At the ML-r2SCAN+rVV10 level, Zr2InN (10-10) (P6_3/mmc)/disilicon dinitride oxide (110) (Cmc2_1) shows a shortest distance across of 2.08 Å. At the ML-r2SCAN+rVV10 level, Pnma BaCl2(001) on Pm-3n Nb3Pt(110) shows a shortest distance across of 2.57 Å.